Q: What does ML-r2SCAN+rVV10 give for amorphous Hf84Ge16 oxide (remark: a learned potential made the glass)?
A: The Young's modulus E is 137 GPa.

Task: estimate the ML-r2SCAN+rVV10 result for amorphous (TiO2)0.788(Nb2O5)0.145(Bi2O3)0.067 (remark: a learned potential made the glass).
Answer: Young's modulus E 101 GPa

Task: estimate the ML-r2SCAN+rVV10 result for amorphous (B2O3)0.338(GeO2)0.441(Al2O3)0.132(SiO2)0.088 (remark: a learned potential made the glass).
Answer: Young's modulus E 44.6 GPa

Task: estimate the ML-r2SCAN+rVV10 result for amorphous As35Sb31Te23S11 (at.%) (remark: a learned potential made the glass).
Answer: Young's modulus E 24.7 GPa